Machine-learning estimates, not calculations

ML-r²SCAN+rVV10 run on Ag(111) (Fm-3m) deposited on SiO2(110) (I-42d) (remark: this method failed a lab check: work of separation) finished: ideal work of separation = 0.82 J/m^2
ML-r²SCAN+rVV10 run on Mg(0001)/PbWO4(101) (scheelite structure) stack (remark: this method failed a lab check: a work of adhesion's change between two substrates) finished: ideal work of separation = 0.55 J/m^2
ML-r²SCAN+rVV10 run on Im-3m Nb(100) on Fddd Ag2SO4(011) (remark: this method failed a lab check: work of separation) finished: ideal work of separation = 2.65 J/m^2
ML-r²SCAN+rVV10 run on RuAl(110) on MgF2(110) (rutile structure) (remark: this method failed a lab check: a work of adhesion's change between two substrates) finished: ideal work of separation = 0.62 J/m^2